non-crystalline WO3-TiO2 (49 mol% TiO2, balance WO3) by ML-r²SCAN with HSE06's shift (remark: a learned potential made the glass; this method failed a lab check) -> estimated optical band gap (Tauc) 4.03 eV
non-crystalline B2O3-SiO2 (47.3 mol% SiO2, balance B2O3) by ML-r²SCAN with HSE06's shift (remark: a learned potential made the glass; this method failed a lab check) -> estimated optical band gap (Tauc) 8.11 eV
amorphous Hf70La30 oxynitride with 41% N by ML-r²SCAN with HSE06's shift (remark: a learned potential made the glass; this method failed a lab check) -> estimated optical band gap (Tauc) 3.35 eV
non-crystalline Ti0.87Hf0.13O1.53N0.31 by ML-r²SCAN with HSE06's shift (remark: a learned potential made the glass; this method failed a lab check) -> estimated optical band gap (Tauc) 3.42 eV
non-crystalline Nb0.95Zr0.05O1.99N0.32 by ML-r²SCAN with HSE06's shift (remark: a learned potential made the glass; this method failed a lab check) -> estimated optical band gap (Tauc) 3.56 eV
non-crystalline Hf0.71Al0.29O1.67N0.13 by ML-r²SCAN with HSE06's shift (remark: a learned potential made the glass; this method failed a lab check) -> estimated optical band gap (Tauc) 4.71 eV
non-crystalline PbO/SiO2-doped HfO2 (10 mol% PbO and 5 mol% SiO2) by ML-r²SCAN with HSE06's shift (remark: a learned potential made the glass; this method failed a lab check) -> estimated optical band gap (Tauc) 4.64 eV
non-crystalline Se62Bi38 by ML-r²SCAN with HSE06's shift (remark: a learned potential made the glass; this method failed a lab check) -> estimated optical band gap (Tauc) 1.30 eV